ML estimates for possibly hypothetical materials (not calculations).

SrTa2O3(PO4)2 (R-3c) | ML-r2SCAN meta-GGA | direction-averaged phonon thermal conductivity of the isotopically pure crystal at 300 K from the Boltzmann transport equation with r2SCAN 1.78 W m⁻¹ K⁻¹
ZnSiW3SeS6 (Pmn21), at 300 K | ML-r2SCAN meta-GGA | isotopically pure lattice thermal conductivity 18.0 W m⁻¹ K⁻¹
SrLaCuTe3 (Pnma), temperature: 300 | ML-r²SCAN+rVV10 | direction-averaged phonon thermal conductivity of the isotopically pure crystal at 300 K from the Boltzmann transport equation with r2SCAN 1.07 W m⁻¹ K⁻¹
Be2SbAs (P2_12_12_1), temperature: 300 | ML-r²SCAN+rVV10 | direction-averaged phonon thermal conductivity of the isotopically pure crystal at 300 K from the Boltzmann transport equation with r2SCAN 16.9 W m⁻¹ K⁻¹
CaAl9Bi2Sb7Te (R3m) | ML-r2SCAN meta-GGA | direction-averaged phonon thermal conductivity of the isotopically pure crystal at 300 K from the Boltzmann transport equation with r2SCAN 13.6 W m⁻¹ K⁻¹
CaZnNi2O4 (P-1) | ML-r2SCAN meta-GGA | direction-averaged phonon thermal conductivity of the isotopically pure crystal at 300 K from the Boltzmann transport equation with r2SCAN 7.7 W m⁻¹ K⁻¹
Sr2GeO4 (strontium orthogermanate) (P2_1/c), at 300 K | ML-r2SCAN meta-GGA | isotopically pure lattice thermal conductivity 1.89 W m⁻¹ K⁻¹
LiSmCl4 (I41/a) | ML-r²SCAN+rVV10 | direction-averaged phonon thermal conductivity of the isotopically pure crystal at 300 K from the Boltzmann transport equation with r2SCAN 1.86 W m⁻¹ K⁻¹
C15H9NO2 (P-1), at 300 K | ML-r2SCAN meta-GGA | isotopically pure lattice thermal conductivity 1.93 W m⁻¹ K⁻¹
YMgBiO (P4/nmm), temperature: 300 | ML-r2SCAN meta-GGA | direction-averaged phonon thermal conductivity of the isotopically pure crystal at 300 K from the Boltzmann transport equation with r2SCAN 3.08 W m⁻¹ K⁻¹
ReTeS (P-1), temperature: 300 | ML-r²SCAN+rVV10 | direction-averaged phonon thermal conductivity of the isotopically pure crystal at 300 K from the Boltzmann transport equation with r2SCAN 22.4 W m⁻¹ K⁻¹
TmHI2 (P6_3/mmc), temperature: 300 | ML-r²SCAN+rVV10 | direction-averaged phonon thermal conductivity of the isotopically pure crystal at 300 K from the Boltzmann transport equation with r2SCAN 7.5 W m⁻¹ K⁻¹
Sr3CoNbO7 (P1), at 300 K | ML-r²SCAN+U | isotopically pure lattice thermal conductivity 2.71 W m⁻¹ K⁻¹
Ba2MnFeO5 (P1), at 300 K | ML-r²SCAN+U | isotopically pure lattice thermal conductivity 3.00 W m⁻¹ K⁻¹
Ba2CdTe3 (Pnma) | ML-r2SCAN meta-GGA | direction-averaged phonon thermal conductivity of the isotopically pure crystal at 300 K from the Boltzmann transport equation with r2SCAN 0.95 W m⁻¹ K⁻¹
In3PS3 (Cm), at 300 K | ML-r²SCAN+rVV10 | isotopically pure lattice thermal conductivity 3.07 W m⁻¹ K⁻¹
CsAlSi4Te10 (I-4), at 300 K | ML-r2SCAN meta-GGA | isotopically pure lattice thermal conductivity 0.250 W m⁻¹ K⁻¹
TlPd2S3 (P-3m1) | ML-r2SCAN meta-GGA | direction-averaged phonon thermal conductivity of the isotopically pure crystal at 300 K from the Boltzmann transport equation with r2SCAN 1.73 W m⁻¹ K⁻¹
Na2DyAg4F11 (P-1), at 300 K | ML-r2SCAN meta-GGA | isotopically pure lattice thermal conductivity 0.90 W m⁻¹ K⁻¹
PdAu2SiSe4 (Ibam), temperature: 300 | ML-r²SCAN+rVV10 | direction-averaged phonon thermal conductivity of the isotopically pure crystal at 300 K from the Boltzmann transport equation with r2SCAN 2.20 W m⁻¹ K⁻¹
Cd3HgSe4 (I-42m), temperature: 300 | ML-r2SCAN meta-GGA | direction-averaged phonon thermal conductivity of the isotopically pure crystal at 300 K from the Boltzmann transport equation with r2SCAN 1.33 W m⁻¹ K⁻¹
Zn4Te3S (Pmn2_1) | ML-r²SCAN+rVV10 | direction-averaged phonon thermal conductivity of the isotopically pure crystal at 300 K from the Boltzmann transport equation with r2SCAN 10.7 W m⁻¹ K⁻¹
C12H9F6N4P (C2/m), at 300 K | ML-r²SCAN+rVV10 | isotopically pure lattice thermal conductivity 1.57 W m⁻¹ K⁻¹
CsSbO3 (R-3) | ML-r²SCAN+rVV10 | direction-averaged phonon thermal conductivity of the isotopically pure crystal at 300 K from the Boltzmann transport equation with r2SCAN 4.2 W m⁻¹ K⁻¹